# ML estimates for possibly hypothetical materials

[ML-r²SCAN+rVV10] ZnBa2Sb2 (No. 72), at 300 K: phonon thermal conductivity of the isotopically pure crystal = 1.67 W m⁻¹ K⁻¹
[ML-r²SCAN] MnMg4S5 (No. 12): directionally averaged lattice thermal conductivity κl at 300 K for a monoisotopic composition (Peierls–Boltzmann equation, r2SCAN) = 5.8 W m⁻¹ K⁻¹
[ML-r²SCAN] Sn2MgCa3 (No. 72), temperature: 300: directionally averaged lattice thermal conductivity κl at 300 K for a monoisotopic composition (Peierls–Boltzmann equation, r2SCAN) = 1.92 W m⁻¹ K⁻¹
[ML-r²SCAN] Ti2NbKO7 (No. 100): directionally averaged lattice thermal conductivity κl at 300 K for a monoisotopic composition (Peierls–Boltzmann equation, r2SCAN) = 2.35 W m⁻¹ K⁻¹
[ML-r²SCAN+rVV10] Zn2Ga4TeSeS6 (P-1), at 300 K: phonon thermal conductivity of the isotopically pure crystal = 8.0 W m⁻¹ K⁻¹
[ML-r²SCAN+rVV10] GaZnSiSb3 (No. 20), temperature: 300: directionally averaged lattice thermal conductivity κl at 300 K for a monoisotopic composition (Peierls–Boltzmann equation, r2SCAN) = 20.5 W m⁻¹ K⁻¹
[ML-r²SCAN] Na4BeAlSc4O12Cl (I-4), at 300 K: phonon thermal conductivity of the isotopically pure crystal = 2.82 W m⁻¹ K⁻¹
[ML-r²SCAN+rVV10] Al2Be3Te6 (No. 5), temperature: 300: directionally averaged lattice thermal conductivity κl at 300 K for a monoisotopic composition (Peierls–Boltzmann equation, r2SCAN) = 12.9 W m⁻¹ K⁻¹
[ML-r²SCAN] CaMg2P2 (P-3m1): directionally averaged lattice thermal conductivity κl at 300 K for a monoisotopic composition (Peierls–Boltzmann equation, r2SCAN) = 8.2 W m⁻¹ K⁻¹
[ML-r²SCAN] CrGa2S4 (No. 82), at 300 K: phonon thermal conductivity of the isotopically pure crystal = 7.6 W m⁻¹ K⁻¹
[ML-r²SCAN] AgZn7Mg14CsS24 (No. 119), temperature: 300: directionally averaged lattice thermal conductivity κl at 300 K for a monoisotopic composition (Peierls–Boltzmann equation, r2SCAN) = 3.23 W m⁻¹ K⁻¹
[ML-r²SCAN+rVV10] CuNa2RbS2 (No. 139), at 300 K: phonon thermal conductivity of the isotopically pure crystal = 2.05 W m⁻¹ K⁻¹
[ML-r²SCAN] AgSb2O6 (No. 12), at 300 K: phonon thermal conductivity of the isotopically pure crystal = 8.9 W m⁻¹ K⁻¹
[ML-r²SCAN+U+rVV10] thallium magnesium chloride (No. 62), at 300 K: phonon thermal conductivity of the isotopically pure crystal = 0.83 W m⁻¹ K⁻¹
[ML-r²SCAN] YSb5O14 (P21), at 300 K: phonon thermal conductivity of the isotopically pure crystal = 7.9 W m⁻¹ K⁻¹
[ML-r²SCAN] LiMnIO6 (P312), temperature: 300: directionally averaged lattice thermal conductivity κl at 300 K for a monoisotopic composition (Peierls–Boltzmann equation, r2SCAN) = 9.0 W m⁻¹ K⁻¹
[ML-r²SCAN+rVV10] La3Lu7Se11S4 (R3), at 300 K: phonon thermal conductivity of the isotopically pure crystal = 1.24 W m⁻¹ K⁻¹
[ML-r²SCAN] Hf2Rb5F13 (No. 12), at 300 K: phonon thermal conductivity of the isotopically pure crystal = 0.74 W m⁻¹ K⁻¹
[ML-r²SCAN] RuBaF6 (No. 2), at 300 K: phonon thermal conductivity of the isotopically pure crystal = 1.81 W m⁻¹ K⁻¹
[ML-r²SCAN+rVV10] HfSe2I2 (No. 12), at 300 K: phonon thermal conductivity of the isotopically pure crystal = 1.67 W m⁻¹ K⁻¹
[ML-r²SCAN+rVV10] TaAg3Se4 (No. 215), at 300 K: phonon thermal conductivity of the isotopically pure crystal = 1.69 W m⁻¹ K⁻¹
[ML-r²SCAN] InLiNa2F6 (No. 14), temperature: 300: directionally averaged lattice thermal conductivity κl at 300 K for a monoisotopic composition (Peierls–Boltzmann equation, r2SCAN) = 1.38 W m⁻¹ K⁻¹
[ML-r²SCAN] BaSi2GeAs2N2 (No. 64), temperature: 300: directionally averaged lattice thermal conductivity κl at 300 K for a monoisotopic composition (Peierls–Boltzmann equation, r2SCAN) = 6.7 W m⁻¹ K⁻¹
[ML-r²SCAN] AlScCaSiO6 (No. 14), temperature: 300: directionally averaged lattice thermal conductivity κl at 300 K for a monoisotopic composition (Peierls–Boltzmann equation, r2SCAN) = 4.9 W m⁻¹ K⁻¹
[ML-r²SCAN] C15H12N4O4 (No. 2), at 300 K: phonon thermal conductivity of the isotopically pure crystal = 1.59 W m⁻¹ K⁻¹
[ML-r²SCAN+U] BaCaSe2O8 (No. 12), at 300 K: phonon thermal conductivity of the isotopically pure crystal = 1.11 W m⁻¹ K⁻¹
[ML-r²SCAN+U] MoCoCa2O6 (No. 82), at 300 K: phonon thermal conductivity of the isotopically pure crystal = 3.4 W m⁻¹ K⁻¹
[ML-r²SCAN] TlBaSi5O2N7 (No. 1), at 300 K: phonon thermal conductivity of the isotopically pure crystal = 5.1 W m⁻¹ K⁻¹
[ML-r²SCAN] HfAg2S3 (No. 12): directionally averaged lattice thermal conductivity κl at 300 K for a monoisotopic composition (Peierls–Boltzmann equation, r2SCAN) = 0.66 W m⁻¹ K⁻¹
[ML-r²SCAN+rVV10] Ba4Sn3Pb2S12 (P21/c), at 300 K: phonon thermal conductivity of the isotopically pure crystal = 0.59 W m⁻¹ K⁻¹
[ML-r²SCAN+rVV10] Tl2KSbBr6 (No. 146), temperature: 300: directionally averaged lattice thermal conductivity κl at 300 K for a monoisotopic composition (Peierls–Boltzmann equation, r2SCAN) = 0.245 W m⁻¹ K⁻¹
[ML-r²SCAN] AlRuFeTa (No. 216), at 300 K: phonon thermal conductivity of the isotopically pure crystal = 36 W m⁻¹ K⁻¹